A fitted model's guesses for materials that may not exist (not first-principles results):

When NaBi₅Nb₄O₁₈ in Cm is calculated with ML-r2SCAN, the bulk modulus B is 74 GPa.